Formula, Space group, Case, Functional, Remark, Result
C12CdI2N6Zn12, P-1, "(010) facet, from the bulk band edges", ML-hybrid DFT (HSE06), -, ionisation energy 5.70 eV
single-layer MoSSe (S side down) on an In(101) electrode, -, -, ML-r2SCAN+rVV10, -, unrelaxed work of adhesion 0.49 J/m²
interface of Ca0.5Pb0.5Hf0.25Sn0.75O3 with Ba0.5Ca0.5Zr0.25Hf0.75O3 on Sr0.5Pb0.5Zr0.25Hf0.75O3(001), -, -, an ML model of a dielectric-dependent hybrid + SOC, this method failed a lab check, barrier height for electrons going from Ca0.5Pb0.5Hf0.25Sn0.75O3 to Ba0.5Ca0.5Zr0.25Hf0.75O3 0.65 eV
"amorphous germanium-arsenic-antimony-tellurium (25 at.% Ge, 16 at.% As, 6 at.% Sb and 53 at.% Te)", -, -, ML-r2SCAN with HSE06's shift, a learned potential made the glass; this method failed a lab check, predicted Tauc bandgap E_g 0.58 eV
amorphous Ti-Al-Zr-Ge-O (cation ratio Ti:Al:Zr:Ge = 49:26:16:9), -, -, ML-r2SCAN with HSE06's shift, a learned potential made the glass; this method failed a lab check, predicted Tauc bandgap E_g 4.23 eV
amorphous P57Al43 oxide, -, -, ML-r2SCAN with HSE06's shift, a learned potential made the glass; this method failed a lab check, predicted Tauc bandgap E_g 7.23 eV
Ga2Se3, P61, (11-20) surface, ML-r2SCAN+rVV10, -, surface energy σ 0.52 J/m²
TiNi2Ga/AlGaN2(000-1) Schottky contact, -, -, ML-DFT (r2SCAN), -, specific interface energy γ_i 0.74 J/m²
P-3m1 ZrTe2(0001) on R-3c TeO3(12-32), -, -, ML-r2SCAN+rVV10 with HSE06 band edges, this method failed a lab check, Schottky barrier to the conduction band -0.11 eV
Ga2MgMoO6, R3, -, ML-r2SCAN+U and HSE06, -, electronic contribution to the dielectric constant 4.33
trigonal Sc2C(0001)/tetragonal AlInP2(001) [zincblende (100)] interface, -, -, ML-r2SCAN+rVV10 with HSE06 band edges, this method failed a lab check, Schottky barrier to the conduction band 0.86 eV
Ag2Ge5Ir, I4/mmm, -, ML-DFT (r2SCAN), -, modulus of rigidity (G) 26.0 GPa